crystal  method  remark  Young's modulus [GPa]
amorphous Zr47Ge38B15 oxide  ML-r2SCAN+rVV10  a learned potential made the glass  92
amorphous 48.9SrO-42.4SiO2-8.7B2O3 (mol%)  ML-r2SCAN+rVV10  a learned potential made the glass  57
amorphous Si69B21Ir10 oxynitride with 9% N  ML-r2SCAN+rVV10  a learned potential made the glass  66
amorphous Si0.77Sr0.23O0.691N0.719  ML-r2SCAN+rVV10  a learned potential made the glass  115
W46Ba25Fe19Co10 glass  ML-r2SCAN meta-GGA  a learned potential made the glass; the modulus is about 15% above a fully relaxed glass's  46.8
amorphous N58Ni33C9 at 2.043 g/cm³  ML-r2SCAN+rVV10  a learned potential made the glass  97
amorphous Ge oxynitride with 64% N  ML-r2SCAN+rVV10  a learned potential made the glass  109
amorphous N54Si31B9H6 at 1.827 g/cm³  ML-r2SCAN+rVV10  a learned potential made the glass  130
amorphous Co90Si7W3  ML-r2SCAN meta-GGA  a learned potential made the glass; the modulus is about 15% above a fully relaxed glass's  166
amorphous Si0.84B0.16O1.28N0.427  ML-r2SCAN+rVV10  a learned potential made the glass  92
amorphous Si0.78B0.15Al0.07O0.774N0.744  ML-r2SCAN+rVV10  a learned potential made the glass  147
amorphous Si19As18Se63  ML-r2SCAN+rVV10  a learned potential made the glass  12.8
Co60Nb20B10W10 glass  ML-r2SCAN meta-GGA  a learned potential made the glass; the modulus is about 15% above a fully relaxed glass's  174
amorphous B38Hf29N33 at 1.877 g/cm³  ML-r2SCAN+rVV10  a learned potential made the glass  169
amorphous 67.7SiO2-26.5ZrO2-5.8B2O3 (mol%)  ML-r2SCAN+rVV10  a learned potential made the glass  64
amorphous Si32La27Sr26Hf15 oxide  ML-r2SCAN+rVV10  a learned potential made the glass  75
amorphous C63H21Sn16 at 2.401 g/cm³  ML-r2SCAN+rVV10  a learned potential made the glass  177
amorphous Ni82Hf18  ML-r2SCAN meta-GGA  a learned potential made the glass; the modulus is about 15% above a fully relaxed glass's  125
amorphous Hf52As14Se28Te6  ML-r2SCAN+rVV10  a learned potential made the glass  83
amorphous 44.3ZrO2-30.7HfO2-13.6Ta2O5-11.4TiO2 (mol%)  ML-r2SCAN+rVV10  a learned potential made the glass  127
amorphous 44SiO2-17Nb2O5-30.2TiO2-8.8La2O3 (mol%)  ML-r2SCAN+rVV10  a learned potential made the glass  76
amorphous C73B20Ge7  ML-r2SCAN meta-GGA  a learned potential made the glass; the modulus is about 15% above a fully relaxed glass's  192
amorphous Y16Se56Te28  ML-r2SCAN+rVV10  a learned potential made the glass  23.7
amorphous 37.9P2O5-37.2ZnO-24.8SiO2 (mol%)  ML-r2SCAN+rVV10  a learned potential made the glass  53